# Output of a DFT surrogate for real and hypothetical materials

When the B2 HoMg (110)/cubic AlAs (100) interface, lattice match 2 is calculated with ML-r2SCAN+rVV10 with HSE06 band edges (remark: this method failed a lab check; 4f levels left out), the electron Schottky barrier is 0.73 eV.

We ran ML-r2SCAN+rVV10 with HSE06 band edges on the rutile IrO2 (100)/cubic TiPtSn (100) interface (remark: this method failed a lab check) and found that its electron Schottky barrier is 1.00 eV.

When the cubic PrB6 (111)/rock-salt MgO (100) interface is calculated with ML-r2SCAN+rVV10 with HSE06 band edges (remark: this method failed a lab check; 4f levels left out), the electron Schottky barrier is 3.06 eV.

When C2/m CuAl(001) on R-3c Al2O3(0001), fit 2 is calculated with ML-r2SCAN+rVV10 with HSE06 band edges (remark: this method failed a lab check), the electron Schottky barrier is 3.84 eV.

We ran ML-r2SCAN+rVV10 with HSE06 band edges on the D022 NbGa3 (101)/trigonal SnS2 (0001) interface (remark: this method failed a lab check) and found that its electron Schottky barrier is 0.50 eV.

We ran ML-r2SCAN+rVV10 with HSE06 band edges on the L12 NbRh3 (100)/tetragonal BaAl2Te4 (100) interface (remark: this method failed a lab check) and found that its electron Schottky barrier is 0.80 eV.

We ran ML-r2SCAN+rVV10 with HSE06 band edges on Cmcm TiSi2(021) on P63/mmc MoTe2(0001) (remark: this method failed a lab check) and found that its electron Schottky barrier is 0.52 eV.

When the tetragonal TiAlN2 (001) [rock salt (100)]/orthorhombic KNbO3 (100) interface is calculated with ML-r2SCAN+rVV10 with HSE06 band edges (remark: this method failed a lab check), the electron Schottky barrier is 0.04 eV.

When I41/amd YSi2(001) on P3121 GaPO4(10-10) is calculated with ML-r2SCAN+rVV10 with HSE06 band edges (remark: this method failed a lab check), the electron Schottky barrier is 0.58 eV.

We ran ML-r2SCAN+rVV10 with HSE06 band edges on the rock-salt HoAs (100)/cubic Si (100) interface (remark: this method failed a lab check; 4f levels left out) and found that its electron Schottky barrier is 0.54 eV.

We ran ML-r2SCAN+rVV10 with HSE06 band edges on the orthorhombic HfSi (001)/orthorhombic Sb2S3 (100) interface (remark: this method failed a lab check) and found that its electron Schottky barrier is 0.54 eV.

We ran ML-r2SCAN+rVV10 with HSE06 band edges on the bcc W (110)/orthorhombic SrCO3 (001) interface (remark: this method failed a lab check) and found that its electron Schottky barrier is 2.12 eV.